Rough figures, taken from calculations and perturbed at random

{"formula": "monoclinic HfO2", "case": "Ca on Hf's site next to Ti on Hf's site", "xc": "approximate HSE06", "remark": "the host may rearrange around Ca_Hf–Ti_Hf(+2); the host may rearrange around Ca_Hf(0)", "pair binding energy for a Fermi level at the host's own trapped hole's level [eV]": 0.8}
{"formula": "wurtzite GaN", "case": "N interstitial directly beside P on the N sublattice", "xc": "approximate HSE06", "remark": "P_N–N_i(+5) has rearranged away from the named sites; P_N–N_i(+5) may not be converged; the host may rearrange around P_N–N_i(+5)", "Fermi-level-dependent binding energy at the valence band's top [eV]": 2.95}
{"formula": "4H-SiC", "sg": "P63mc", "case": "As occupying one Si site in the first coordination shell of Ge at a site normally held by Si", "xc": "approximate HSE06", "neutral-state association energy [eV]": -0.31}
{"formula": "theta-Al2O3", "sg": "C2/m", "case": "nearest-neighbour configuration of N at a site normally held by O and the V_O defect", "xc": "approximate HSE06", "remark": "a lower state of N_O–v_O(+2) may be missing", "fixed-charge binding energy (q = +2) [eV]": 0.54}
{"formula": "germanium", "case": "Ga on the Ge sublattice with In on the Ge sublattice as its nearest neighbour", "xc": "approximate HSE06", "binding energy for all-neutral constituents [eV]": -0.31}
{"formula": "monoclinic ZrO2", "case": "nearest-neighbour configuration of Al at a site normally held by Zr and Cl at a site normally held by O", "xc": "approximate HSE06", "fixed-charge binding energy for Al_Zr(-1) + Cl_O(+1) → Al_Zr–Cl_O(0) [eV]": 2.03}
{"formula": "HfZrO4", "sg": "Pc", "case": "nitrogen atom occupying an oxygen site paired with strontium in place of one hafnium atom, an ordered alloy", "xc": "approximate HSE06", "complex binding energy for total charge -3 [eV]": -0.52}